Estimated by a model fitted to DFT

Calculations on a complex of a P atom occupying a Si site and a Co_i interstitial in 4H-SiC with ML-HSE06 (remark: shallow levels aren't counted) yield a +2/+1 charge-state transition energy above the VBM of 1.8 eV.
Calculations on Al on the O site next to a Li atom occupying an Al site in α-Al2O3 with estimated HSE06 (remark: shallow levels aren't counted) yield a transition level above valence band (+4/+3) of 1.62 eV.
Calculations on N replacing an O atom next to Si at a Sn site in rutile SnO2 with ML-HSE06 (remark: shallow levels aren't counted) yield a ε(0/-1) − E_V of 2.73 eV.
With ML-HSE06, we obtain for Ba at a site normally held by Si and substitutional Nb on the Si site on neighbouring sites in alpha-quartz SiO2 (remark: shallow levels aren't counted) a +2/+1 level relative to the VBM of 0.43 eV.
With surrogate HSE06, we obtain for a single C interstitial in the first coordination shell of interstitial Cr in monoclinic HfO2 (remark: shallow levels aren't counted) a ε(+6/+5) referenced to the valence band edge of 2.13 eV.
Calculations on As on N's site next to Zn on Al's site in w-AlN with estimated HSE06 (remark: shallow levels aren't counted) yield an energy of the 0/-1 transition above the valence band top of 2.29 eV.
With estimated HSE06, we obtain for C on Mg's site next to Ge on Mg's site in MgO (space group Fm-3m) (remark: shallow levels aren't counted) a position of the -3/-4 level above the VBM of 6.39 eV.
Calculations on Cu on Sc's site next to Se on O's site in cubic Sc2O3 (space group Ia-3) with ML-estimated HSE06 (remark: shallow levels aren't counted) yield a transition level above valence band (+4/+3) of 0.69 eV.
Calculations on interstitial Cl as a nearest neighbour of one Te atom in place of a host O atom in β-Ga2O3 with estimated HSE06 (remark: shallow levels aren't counted) yield a ε(0/-1) referenced to the valence band edge of 3.57 eV.
Calculations on Fe on Ga's site next to interstitial Ni in wurtzite GaN with ML-estimated HSE06 (remark: shallow levels aren't counted) yield a transition level above valence band (+1/0) of 1.84 eV.
With ML-predicted HSE06, we obtain for the Ba_Zr-La_Zr complex in monoclinic ZrO2 (space group P21/c) (remark: shallow levels aren't counted) a ε(-1/-3) − E_V of 1.87 eV.
With surrogate HSE06, we obtain for Li replacing a Ga atom next to O replacing a P atom in zinc-blende GaP (remark: shallow levels aren't counted) a transition level above valence band (0/-1) of 0.2 eV.
Calculations on a single Li atom replacing Si paired with the N monovacancy at nearest-neighbour distance in orthorhombic Si2N2O with ML-predicted HSE06 (remark: shallow levels aren't counted) yield an energy of the +2/0 transition above the valence band top of 0.81 eV.
Calculations on the nearest-neighbour configuration of Ba substituting for Si and one Al atom in place of a host Si atom in β-Si3N4 with surrogate HSE06 (remark: shallow levels aren't counted) yield a -1/-2 level relative to the VBM of 2.39 eV.
With ML-predicted HSE06, we obtain for the 1NN complex of Mn substituting for Ge with Mg occupying one Ge site in quartz-type GeO2 (remark: shallow levels aren't counted) a transition level for -1/-2 relative to the VBM of 3.96 eV.
Calculations on the nearest-neighbour configuration of Ca at a site normally held by Mo and the Zr_Mo substitutional defect in 2H-MoS2 (space group P63/mmc) with ML-predicted HSE06 (remark: shallow levels aren't counted) yield a -1/-2 level relative to the VBM of 0.38 eV.